Q: What does ML-DFT (r2SCAN) give for Zn9In4Sb8Pt27 (space group Pmmn)?
A: The B_0 is 158 GPa.